Machine-learning estimates (not first-principles results).

Crystal, Space group, Case, Functional, Remark, (0/-) acceptor level above the valence band [eV]
Mg1 O5 Te2, No. 60, O-site N, ML-HSE06, further charges may be stable, 0.52
BaCu6Ge2S8, Pbcm, P on S's site, ML-r2SCAN with HSE06 band edges, further charges may be stable, 0.50
Ta2RuPtSn2, I-42d, Ni on Sn's site, ML-r2SCAN with HSE06 band edges, further charges may be stable, 0.60
Mo4 O15 Y2, No. 14, O-site C, ML-r2SCAN with HSE06 band edges, further charges may be stable, 3.72
Y3ScSe6, R-3, Sc on Y's site, ML-r2SCAN with HSE06 band edges, further charges may be stable, 2.66
Bi1 Ca2 F1, No. 14, Bi-site N, ML-r2SCAN+rVV10 with HSE06 band edges, further charges may be stable, 1.36
vanadium pentoxide, No. 9, vanadium-site Ni, ML-r2SCAN with HSE06 band edges, further charges may be stable, 1.76
C12H15N7O2, No. 11, C self-interstitial, ML-r2SCAN with HSE06 band edges, further charges may be stable, 3.05
Cu1 In1 Si1 Te4, No. 82, Cu-site Fe, ML-r2SCAN+rVV10 with HSE06 band edges, further charges may be stable, 1.53
Na4 O8 Pt3 Si1, No. 12, Na vacancy, ML-r2SCAN with HSE06 band edges, further charges may be stable, 0.53
Ge1 O6 Se2, No. 14, O-site N, ML-r2SCAN with HSE06 band edges, further charges may be stable, 2.56
Mg1 Na2 S2, No. 72, S-site C, ML-HSE06, further charges may be stable, 2.66
ordered ZnSn0.5Si0.5P2, No. 82, Sn-site vanadium, ML-HSE06, further charges may be stable, 0.45
CuZn2InSe4, I-42m, Sb on In's site, ML-r2SCAN with HSE06 band edges, further charges may be stable, 1.58
BaGe2P2, P42mc, Si on P's site, ML-HSE06, further charges may be stable, 0.51
luzonite-type In0.25Ga0.75As, -, Ga-site Mg, ML-r2SCAN+rVV10 with HSE06 band edges, further charges may be stable, 0.02
Ca2 Mg1 O6 Te1, No. 58, O vacancy, ML-r2SCAN with HSE06 band edges, further charges may be stable, 4.46
Ga1 La3 O6, No. 36, Ga-site vanadium, ML-HSE06, further charges may be stable, 4.46
RbGaSe3, P21/c, N on Se's site, ML-r2SCAN+rVV10 with HSE06 band edges, further charges may be stable, 1.10
LiSi2N3, Cmc21, V on Li's site, ML-r2SCAN with HSE06 band edges, further charges may be stable, 4.88
ordered GeTe0.5Se0.5, No. 160, Te-site C, ML-HSE06, further charges may be stable, 0.00
Sm2Ti2O5S2, I4/mmm, Zn on Ti's site, ML-r2SCAN with HSE06 band edges, further charges may be stable; 4f levels left out, 0.00
S4 Y2 Zn1, No. 62, Zn-site Li, ML-r2SCAN with HSE06 band edges, further charges may be stable, 0.35
In1 La1 O4 Sr1, No. 29, O-site C, ML-DD-RSH-CAM, further charges may be stable, 3.78
Cd1 In1 P1 S1, No. 160, In-site Mg, ML-r2SCAN+rVV10 with HSE06 band edges, further charges may be stable, 0.06
In4SnSe7, Pc, Mg on In's site, ML-HSE06, further charges may be stable, 0.39
magnesium thioaluminate, No. 166, Al-site Co, ML-r2SCAN+rVV10 with HSE06 band edges, further charges may be stable, 1.28
O11 Se2 V2, No. 15, vanadium-site Si, ML-r2SCAN with HSE06 band edges, further charges may be stable, 3.22
yttrium disulfide, No. 14, S-site N, ML-r2SCAN+rVV10 with HSE06 band edges, further charges may be stable, 0.45
CuHg2InS4, Pmn21, Si on S's site, ML-r2SCAN with HSE06 band edges, further charges may be stable, 0.61
S14 Sr1 Zn13, No. 143, S vacancy, ML-r2SCAN+rVV10 with HSE06 band edges, further charges may be stable, 2.86
Rh1 S1 Sn1, No. 14, S-site vanadium, ML-HSE06, further charges may be stable, 0.21